compound & symmetry & case & functional & result \\
\hline
Na₅AlS₄ & P2₁/m & at 300 kelvin & ML-r2SCAN meta-GGA & lattice thermal conductivity without isotope scattering 0.96 W/m·K \\
ZnAl2SnP4 & I-42m & - & ML-r2SCAN meta-GGA & lattice contribution to the thermal conductivity at 300 K (directional average, single isotope per element, r2SCAN + BTE) 36 W/m·K \\
CaYAgS3 & Cmcm & temperature: 300 & ML-r2SCAN+rVV10 & lattice contribution to the thermal conductivity at 300 K (directional average, single isotope per element, r2SCAN + BTE) 1.32 W/m·K \\
Rb2ZnBr4 & P21/m & at 300 K & ML-r2SCAN meta-GGA & lattice thermal conductivity without isotope scattering 0.312 W/m·K \\
Ce₁₂Pu₃Al₆In₂S₄₂ & I4/m & temperature: 300 & ML-r2SCAN+rVV10 & lattice contribution to the thermal conductivity at 300 K (directional average, single isotope per element, r2SCAN + BTE) 2.02 W/m·K \\
PbBiSbO₅ & P3₁ & at 300 kelvin & ML-r2SCAN meta-GGA & lattice thermal conductivity without isotope scattering 1.07 W/m·K \\
CoSb₂O₄ & Fd-3m & at 300 kelvin & ML-r2SCAN+U & lattice thermal conductivity without isotope scattering 3.6 W/m·K \\
Zr₃N₄ & Cmcm & temperature: 300 & ML-r2SCAN meta-GGA & lattice contribution to the thermal conductivity at 300 K (directional average, single isotope per element, r2SCAN + BTE) 8.4 W/m·K \\
Sr₂SnS₄ & P2₁/c & - & ML-r2SCAN meta-GGA & lattice contribution to the thermal conductivity at 300 K (directional average, single isotope per element, r2SCAN + BTE) 0.72 W/m·K \\
ZnIn₂SiP₄ & I-4 & temperature: 300 & ML-r2SCAN+rVV10 & lattice contribution to the thermal conductivity at 300 K (directional average, single isotope per element, r2SCAN + BTE) 28.1 W/m·K \\
Na₁₂Zn₃Si₃HgTe₁₆ & P2₁ & - & ML-r2SCAN+rVV10 & lattice contribution to the thermal conductivity at 300 K (directional average, single isotope per element, r2SCAN + BTE) 0.303 W/m·K \\
LaFeTeO₆ & P-31c & at 300 kelvin & ML-r2SCAN+U & lattice thermal conductivity without isotope scattering 5.8 W/m·K \\
RbZnCl₃ & P-1 & - & ML-r2SCAN+rVV10 & lattice contribution to the thermal conductivity at 300 K (directional average, single isotope per element, r2SCAN + BTE) 0.42 W/m·K \\
Na₂AuP₇ & P-1 & temperature: 300 & ML-r2SCAN meta-GGA & lattice contribution to the thermal conductivity at 300 K (directional average, single isotope per element, r2SCAN + BTE) 0.66 W/m·K \\
LiLaW2O8 & P-1 & temperature: 300 & ML-r2SCAN meta-GGA & lattice contribution to the thermal conductivity at 300 K (directional average, single isotope per element, r2SCAN + BTE) 1.77 W/m·K \\
Sc₂SeS₆ & P321 & at 300 kelvin & ML-r2SCAN meta-GGA & lattice thermal conductivity without isotope scattering 2.18 W/m·K \\
Sr₂La₂O₅ & P2₁/c & at 300 kelvin & ML-r2SCAN meta-GGA & lattice thermal conductivity without isotope scattering 1.98 W/m·K \\
CuZnVO₄ & Imma & at 300 kelvin & ML-r2SCAN+U & lattice thermal conductivity without isotope scattering 3.5 W/m·K \\
La₂Te₄O₁₁ & C2/c & at 300 kelvin & ML-r2SCAN meta-GGA & lattice thermal conductivity without isotope scattering 1.67 W/m·K \\
NaAgNpS₃ & P2₁/m & at 300 kelvin & ML-r2SCAN+rVV10 & lattice thermal conductivity without isotope scattering 1.25 W/m·K \\
SrZrTeO₆ & Cmm2 & - & ML-r2SCAN meta-GGA & lattice contribution to the thermal conductivity at 300 K (directional average, single isotope per element, r2SCAN + BTE) 4.7 W/m·K \\
BaFeTeO₆ & C2 & - & ML-r2SCAN meta-GGA & lattice contribution to the thermal conductivity at 300 K (directional average, single isotope per element, r2SCAN + BTE) 4.5 W/m·K \\
Sr₂ReRuO₆ & R-3 & at 300 kelvin & ML-r2SCAN meta-GGA & lattice thermal conductivity without isotope scattering 3.02 W/m·K \\
wurtzite-derived Zn₃MoN₄ & - & at 300 kelvin & ML-r2SCAN meta-GGA & lattice thermal conductivity without isotope scattering 34 W/m·K \\